- Immm Ti3B4(001) on R-3 MnTiO3(0001): ML-r2SCAN+rVV10 with HSE06 band edges (remark: this method failed a lab check) Schottky barrier height for electrons 0.47 eV
- CaRh₃Ga(100) (Pm3̄m, cubic): ML-r2SCAN+rVV10 vacuum work function 3.88 eV
- Rh₂P₂Al₃ (Cmcm, orthorhombic): ML-r2SCAN meta-GGA estimated energy band gap 0.00 eV
- Ga₄S₅ (P3̄m1, trigonal): ML-GGA-PBEsol estimated energy band gap 0.86 eV
- Fr₃InS₃ (C2/m, monoclinic): ML-r2SCAN meta-GGA shear modulus 5.7 GPa
- Cs₁₀La₃Tl₃Bi₄S₁₇ (P1̄, triclinic): ML-r2SCAN meta-GGA Tr(κL)/3 of the isotopically pure material at 300 K (BTE, r2SCAN functional) 0.36 W/m-K
- YBiTiO₆ (P312, trigonal): ML-HSE06 hybrid DFT estimated energy band gap 3.31 eV
- amorphous Si41Ga31Ag20Sn8 oxide: ML-r2SCAN+rVV10 (remark: a learned potential made the glass) Young modulus 75 GPa
- film of crystalline TcTiC₂ on Al₂O₃: ML-r2SCAN meta-GGA (remark: a learned potential made the glass) unrelaxed Wad 0.96 J/m²
- Ce₃NdCo₄Ge₃ (C2/c, monoclinic): ML-r2SCAN meta-GGA bare plasma frequency ωpl 1.32 eV
- melt-quenched amorphous La₀.₄Zr₀.₃₄Hf₀.₂₆O₀.₈₆₃N₀.₆₂₅: ML-r2SCAN+rVV10 (remark: a learned potential made the glass) Young modulus 107 GPa
- LaMo₄Ge₂ (Cmmm, orthorhombic): ML-r2SCAN meta-GGA shear modulus 78 GPa
- Ag₃SiO₄ (P4̄3n, cubic): ML-r2SCAN meta-GGA estimated energy band gap 0.00 eV
- P-6m2 WN(10-10) on P4mm BaTiO3(100), fit 4: ML-r2SCAN+rVV10 with HSE06 band edges (remark: this method failed a lab check) Schottky barrier height for electrons 0.19 eV
- Sr₅In₃Ir₆N₆ (Aea2, orthorhombic), (Ir_In + In_Ir) defect complex, charge: 0: ML-r2SCAN meta-GGA close anti-site pair energy 2.41 eV
- Tl₃BiPu₂Se₆ (C2/m, monoclinic): ML-r2SCAN+rVV10 static dielectric constant ε0 31.2
- Rb₂NaNpS₄ (P2/m, monoclinic): ML-HSE06 hybrid DFT estimated energy band gap 1.65 eV
- Si(111) covered by Co₂Si, with interfacial Hf: ML-r2SCAN with HSE06 band edges (remark: this method failed a lab check) Schottky barrier height for electrons 0.36 eV
- iridium (Fm3̄m, cubic), dilute Ge dopant: ML-r2SCAN meta-GGA solution enthalpy referenced to the pure solute element 0.46 eV
- amorphous As11Sb13Te76: ML-r2SCAN+rVV10 (remark: a learned potential made the glass) E_form 0.08 eV atom⁻¹
- Cu alloyed with Ge (T = 800 K): ML-r2SCAN meta-GGA free energy of grain boundary segregation -0.38 eV
- LaSm₇Al₈Te₂₄ (Pnma, orthorhombic): ML-PBE0 (remark: 4f levels left out) estimated energy band gap 2.03 eV
- F-terminated diamond(110) covered by Ti₂AlC: ML-r2SCAN with HSE06 band edges (remark: this method failed a lab check) Schottky barrier height for electrons 1.44 eV
- Sb(011̄2) contact to single-layer HfS₂: ML-r2SCAN+rVV10 work per unit area to rigidly separate the interface 0.34 J/m²